# Output of a DFT surrogate for real and hypothetical materials (not calculations)

| formula | functional | remark | separation work [J/m²] |
|---|---|---|---|
| cubic Pd13Te3(111)/face-centered cubic Al(111) interface | ML-r2SCAN+rVV10 | this method failed a lab check | 4.0 |
| cubic Sr3SnO(110)/calcium ferrite-type SrIn2O4(001) interface | ML-r2SCAN+rVV10 | this method failed a lab check | 1.3 |
| cubic ZnGa2O4(100)/stannite-type Cu2CdGeTe4(001) interface | ML-r2SCAN+rVV10 | this method failed a lab check | 0.9 |
| half-Heusler ThNiSn(110)/hexagonal CdSe(10-10) interface | ML-r2SCAN+rVV10 | this method failed a lab check | 1.4 |
| bixbyite Lu2O3(110)/orthorhombic AlTaO4(010) interface | ML-r2SCAN+rVV10 | this method failed a lab check | 2.5 |
| tetragonal Ca4Sb2O(001)/rhombohedral LaAlO3(10-14) interface | ML-r2SCAN+rVV10 | this method failed a lab check | 0.9 |
| L12 ScRh3(100)/orthorhombic Ca2Ge(011) interface | ML-r2SCAN+rVV10 | this method failed a lab check | 2.9 |
| hexagonal Be(0001)/face-centered cubic Au(111) interface | ML-r2SCAN+rVV10 | this method failed a lab check | 2.7 |